ML estimates for materials that may not exist (not simulated directly).

ML-r²SCAN predicts that LaHfAu<sub>4</sub> (P4/mmm) has a root mean square (RMS) electron velocity on the Fermi surface of 5.50 ×10⁵ m/s.
ML-r²SCAN predicts that Pt<sub>9</sub>Sn<sub>2</sub>Ge (P4/mmm) has a root mean square (RMS) electron velocity on the Fermi surface of 3.02 ×10⁵ m/s.
ML-r²SCAN predicts that Sr2Zr4Nb3Au3 (P-62m) has a root mean square (RMS) electron velocity on the Fermi surface of 2.59 ×10⁵ m/s.
ML-r²SCAN gives TiNbAu<sub>6</sub> (P4/mmm) a root mean square (RMS) electron velocity on the Fermi surface of 3.92 ×10⁵ m/s.
ML-r2SCAN+rVV10 gives Ca<sub>2</sub>IrC (Immm) a root mean square (RMS) electron velocity on the Fermi surface of 6.23 ×10⁵ m/s.
ML-r²SCAN gives HfCuAu<sub>2</sub> (P4/nmm) a root mean square (RMS) electron velocity on the Fermi surface of 6.13 ×10⁵ m/s.
ML-r²SCAN predicts that Sr<sub>3</sub>YAl<sub>2</sub>Au<sub>6</sub> (I-4) has a root mean square (RMS) electron velocity on the Fermi surface of 4.20 ×10⁵ m/s.
ML-r²SCAN gives Y6GeC2O3 (C2/m) a root mean square (RMS) electron velocity on the Fermi surface of 4.56 ×10⁵ m/s.
ML-r²SCAN predicts that Zr<sub>6</sub>MoTe<sub>2</sub> (P-62m) has a root mean square (RMS) electron velocity on the Fermi surface of 2.74 ×10⁵ m/s.
ML-r²SCAN predicts that CaIn<sub>2</sub>Ga (P4/nmm) has a root mean square (RMS) electron velocity on the Fermi surface of 8.5 ×10⁵ m/s.
ML-r²SCAN predicts that La<sub>2</sub>Pt<sub>3</sub>AgGe<sub>4</sub> (P-4m2) has a root mean square (RMS) electron velocity on the Fermi surface of 6.24 ×10⁵ m/s.
ML-r²SCAN gives ThPb<sub>3</sub> (Pm-3m) a root mean square (RMS) electron velocity on the Fermi surface of 8.4 ×10⁵ m/s.
ML-r²SCAN gives La<sub>3</sub>Pd<sub>2</sub>Cu<sub>3</sub> (P-62m) a root mean square (RMS) electron velocity on the Fermi surface of 4.00 ×10⁵ m/s.
ML-r²SCAN gives VMnAlB<sub>2</sub> (Amm2) a root mean square (RMS) electron velocity on the Fermi surface of 2.50 ×10⁵ m/s.
ML-r²SCAN predicts that Ca<sub>6</sub>Al<sub>2</sub>Cu<sub>6</sub>SnIr<sub>3</sub> (R-3m) has a root mean square (RMS) electron velocity on the Fermi surface of 4.07 ×10⁵ m/s.
ML-r²SCAN gives Y<sub>5</sub>Al<sub>2</sub> (P4/mmm) a root mean square (RMS) electron velocity on the Fermi surface of 2.66 ×10⁵ m/s.